# Output of a DFT surrogate for materials that may not exist (not simulated directly)

Calculations on GaSb/Al0.125Ga0.875As0.1875Sb0.8125 on GaSb(001) with ML-HSE06 + SOC (remark: this method failed a lab check) yield a conduction band offset (Al0.125Ga0.875As0.1875Sb0.8125 relative to GaSb) of -0.13 eV.

Calculations on the interface of Si0.625Ge0.3125Sn0.0625 with Si0.46875Ge0.53125 grown on Si(110) with ML-HSE06 + SOC (remark: this method failed a lab check) yield a conduction band offset (Si0.46875Ge0.53125 relative to Si0.625Ge0.3125Sn0.0625) of 0.16 eV.

With ML-HSE06 + SOC, we obtain for the interface of Al0.8125Ga0.1875As with In0.4375Ga0.5625As0.875P0.125 grown on In0.625Al0.375P(001) (remark: this method failed a lab check) a conduction band offset (In0.4375Ga0.5625As0.875P0.125 relative to Al0.8125Ga0.1875As) of -0.53 eV.

Calculations on the interface of In0.4375Ga0.5625As with In0.6875Al0.25Ga0.0625As0.9375Sb0.0625 grown on In0.125Al0.875Sb(001) with ML-HSE06 + SOC (remark: this method failed a lab check) yield a conduction band offset (In0.6875Al0.25Ga0.0625As0.9375Sb0.0625 relative to In0.4375Ga0.5625As) of 0.25 eV.

Calculations on In0.0625Al0.0625Ga0.875Sb/In0.0625Al0.9375Sb on GaAs0.3125Sb0.6875(001) with ML-HSE06 + SOC (remark: this method failed a lab check) yield a conduction band offset (In0.0625Al0.9375Sb relative to In0.0625Al0.0625Ga0.875Sb) of 0.08 eV.

Calculations on InAs/In0.5625Al0.375Ga0.0625As on GaSb(001) with ML-HSE06 + SOC (remark: this method failed a lab check) yield a conduction band offset (In0.5625Al0.375Ga0.0625As relative to InAs) of 0.46 eV.

Calculations on the interface of Hg0.125Cd0.875S0.6875Se0.25Te0.0625 with In0.625Al0.3125Ga0.0625As0.75P0.25 grown on InP(001) with ML-HSE06 + SOC (remark: this method failed a lab check) yield a conduction band offset (In0.625Al0.3125Ga0.0625As0.75P0.25 relative to Hg0.125Cd0.875S0.6875Se0.25Te0.0625) of 0.50 eV.

Calculations on the interface of Al0.875Ga0.125N with In0.0625Al0.375Ga0.5625N grown on GaN(0001) with ML-HSE06 + SOC (remark: this method failed a lab check) yield a conduction band offset (In0.0625Al0.375Ga0.5625N relative to Al0.875Ga0.125N) of -0.90 eV.

Calculations on the interface of GaSb with Al0.1875Ga0.8125As0.125Sb0.875 grown on GaAs(001) with ML-HSE06 + SOC (remark: this method failed a lab check) yield a conduction band offset (Al0.1875Ga0.8125As0.125Sb0.875 relative to GaSb) of 0.01 eV.

With ML-HSE06 + SOC, we obtain for the interface of AlAs0.125Sb0.875 with In0.5625Al0.4375As0.125P0.875 grown on ZnSe(001) (remark: this method failed a lab check) a conduction band offset (In0.5625Al0.4375As0.125P0.875 relative to AlAs0.125Sb0.875) of 0.23 eV.

With ML-HSE06 + SOC, we obtain for In0.25Al0.3125Ga0.4375As/In0.3125Ga0.6875As0.1875P0.8125 on GaAs(001) (remark: this method failed a lab check) a conduction band offset (In0.3125Ga0.6875As0.1875P0.8125 relative to In0.25Al0.3125Ga0.4375As) of 0.08 eV.

With ML-HSE06 + SOC, we obtain for the interface of In0.4375Al0.5625As with AlP grown on InAs(110) (remark: this method failed a lab check) a conduction band offset (AlP relative to In0.4375Al0.5625As) of -0.06 eV.

With ML-HSE06 + SOC, we obtain for the interface of Hg0.1875Zn0.8125Se with AlAs0.0625P0.9375 grown on AlAs0.4375P0.5625(001) (remark: this method failed a lab check) a conduction band offset (AlAs0.0625P0.9375 relative to Hg0.1875Zn0.8125Se) of 0.12 eV.

With ML-HSE06 + SOC, we obtain for the interface of In0.5625Al0.1875Ga0.25As with In0.8125Al0.1875As grown on InP(001) (remark: this method failed a lab check) a conduction band offset (In0.8125Al0.1875As relative to In0.5625Al0.1875Ga0.25As) of -0.06 eV.

With ML-HSE06 + SOC, we obtain for In0.4375Ga0.5625As/In0.4375Al0.5625As on InP(001) (remark: this method failed a lab check) a conduction band offset (In0.4375Al0.5625As relative to In0.4375Ga0.5625As) of 0.59 eV.

With ML-HSE06 + SOC, we obtain for the interface of In0.75Al0.1875Ga0.0625As0.625Sb0.375 with Hg0.25Mg0.75Se grown on InP(001) (remark: this method failed a lab check) a conduction band offset (Hg0.25Mg0.75Se relative to In0.75Al0.1875Ga0.0625As0.625Sb0.375) of 0.06 eV.

With ML-HSE06 + SOC, we obtain for the interface of Ge0.875Sn0.125 with Si0.3125Ge0.6875 grown on Ge0.875Sn0.125(001) (remark: this method failed a lab check) a conduction band offset (Si0.3125Ge0.6875 relative to Ge0.875Sn0.125) of 0.00 eV.

Calculations on AlAs0.5Sb0.5/Hg0.6875Mg0.3125S on InP(001) with ML-HSE06 + SOC (remark: this method failed a lab check) yield a conduction band offset (Hg0.6875Mg0.3125S relative to AlAs0.5Sb0.5) of -1.24 eV.

With ML-HSE06 + SOC, we obtain for the interface of In0.5Ga0.5As with ZnSe grown on Ge(001) (remark: this method failed a lab check) a conduction band offset (ZnSe relative to In0.5Ga0.5As) of 0.48 eV.

Calculations on In0.5Al0.5As/In0.6875Ga0.3125As on Al0.5Ga0.5P(001) with ML-HSE06 + SOC (remark: this method failed a lab check) yield a conduction band offset (In0.6875Ga0.3125As relative to In0.5Al0.5As) of -0.39 eV.

With ML-HSE06 + SOC, we obtain for the interface of Si0.6875Ge0.3125 with Si0.8125Ge0.1875 grown on Si0.5Ge0.5(001) (remark: this method failed a lab check) a conduction band offset (Si0.8125Ge0.1875 relative to Si0.6875Ge0.3125) of -0.12 eV.

With ML-HSE06 + SOC, we obtain for In0.25Ga0.75As0.125Sb0.875/In0.3125Al0.6875As0.5Sb0.5 on GaSb(110) (remark: this method failed a lab check) a conduction band offset (In0.3125Al0.6875As0.5Sb0.5 relative to In0.25Ga0.75As0.125Sb0.875) of 0.30 eV.

Calculations on the interface of Zn0.25Cd0.75Se with In0.0625Al0.9375As0.6875P0.3125 grown on GaAs(001) with ML-HSE06 + SOC (remark: this method failed a lab check) yield a conduction band offset (In0.0625Al0.9375As0.6875P0.3125 relative to Zn0.25Cd0.75Se) of 0.67 eV.

With ML-HSE06 + SOC, we obtain for the interface of Al0.8125Ga0.1875As with GaAs0.5625Sb0.4375 grown on GaAs(001) (remark: this method failed a lab check) a conduction band offset (GaAs0.5625Sb0.4375 relative to Al0.8125Ga0.1875As) of -0.01 eV.